Machine-learning estimates, not calculations

Task: estimate the ML-estimated HSE06 result for a complex of an aluminum atom occupying a gallium site and lutetium in place of one gallium atom in β-Ga2O3.
Answer: binding energy (Fermi level at the conduction band's bottom) 0.02 eV

Task: estimate the ML-estimated HSE06 result for interstitial Cu in the first coordination shell of the F_i defect in monoclinic HfO2.
Answer: charge-conserving binding energy for Cu_i(+2) + F_i(0) → Cu_i–F_i(+2) 0.57 eV

Task: estimate the estimated HSE06 result for the Al_Zr-W_Zr pair in monoclinic ZrO2.
Answer: charge-conserving binding energy for Al_Zr(0) + W_Zr(+2) → Al_Zr–W_Zr(+2) 0.36 eV

Task: estimate the estimated HSE06 result for a complex of Cu substituting for C and an O_C substitution in 4H-SiC.
Answer: binding energy for Cu_C(-1) + O_C(+2) → Cu_C–O_C(+1) 1.87 eV

Q: What does surrogate HSE06 give for Fe on Ga's site next to W on Ga's site in hexagonal GaN?
A: The neutral-state association energy is 0.89 eV.

Task: estimate the ML-predicted HSE06 result for the Pd_Si-O_i pair in silicon.
Answer: binding energy, neutral complex from neutral partners 0.57 eV

Task: estimate the ML-HSE06 result for the Lu_Hf-Mg_Hf complex in HfZrO4 in Pc (an ordered alloy).
Answer: binding energy for all-neutral constituents 1.12 eV